Estimates for ideal, clean interfaces

P42/m La2Pd2O5(110) on C2/m ZnV2O6(10-1) by ML-predicted r2SCAN+rVV10 => ideal work of separation (W_sep) 1.12 J m-2
YCu5 (0001)/Er2O2Se (0001) interface by ML-predicted r2SCAN+rVV10 (remark: this method failed a lab check: work of separation) => ideal work of separation (W_sep) 1.55 J m-2
monoclinic MoO2 (010)/TiO2 (101) [P42/mnm] interface by ML-predicted r2SCAN+rVV10 (remark: this method failed a lab check: work of separation) => ideal work of separation (W_sep) 0.81 J m-2
Fm-3m Pt(100) on P63/mmc CaIn2P2(10-12) by ML-predicted r2SCAN+rVV10 (remark: this method failed a lab check: work of separation) => ideal work of separation (W_sep) 3.6 J m-2
Nb3Te4 (10-10)/RuAl (111) interface by ML-predicted r2SCAN+rVV10 => ideal work of separation (W_sep) 3.4 J m-2
I41/amd Sn(110) on I4/mmm In(101) by ML-predicted r2SCAN+rVV10 => ideal work of separation (W_sep) 1 J m-2
SrCN2 (01-12)/La2O2Se (0001) interface by ML-predicted r2SCAN+rVV10 => ideal work of separation (W_sep) 0.84 J m-2
Pmmn Ag3Sn(100) on Pm-3n V3Ge(111) by ML-predicted r2SCAN+rVV10 => ideal work of separation (W_sep) 2.71 J m-2
Pm-3m YB6(110) on Fm-3m ZrO2(110) by ML-predicted r2SCAN+rVV10 (remark: this method failed a lab check: work of separation) => ideal work of separation (W_sep) 1.59 J m-2
C2/m TaAs2(20-1) on I-4 BAsO4(100) by ML-predicted r2SCAN+rVV10 (remark: this method failed a lab check: work of separation) => ideal work of separation (W_sep) 0.36 J m-2
TiSe2 (0001)/ZrRh3 (110) interface by ML-predicted r2SCAN+rVV10 => ideal work of separation (W_sep) 1.94 J m-2
HfSe2 (0001)/BP (110) interface by ML-predicted r2SCAN+rVV10 => ideal work of separation (W_sep) 0.29 J m-2